Within ML-DFT (PBEsol), the (20-3) surface of La2NiAg2 [C2/m] is found to have a surface energy per unit area of 0.88 J/m2. Within ML-DFT (PBEsol), the (101) tetragonal KN₃Si₂ surface [I4/mmm] is found to have a surface energy per unit area of 1.24 J/m2. The (110) surface of Ag2GaLuTe4 [I-4] was studied in ML-r²SCAN+rVV10, where its surface energy per unit area equals 0.45 J/m2. Within ML-DFT (r2SCAN), the (10-2) monoclinic Mg₆O₁₈SnTa₄ surface [P2₁/m] is found to have a surface energy per unit area of 1.22 J/m2.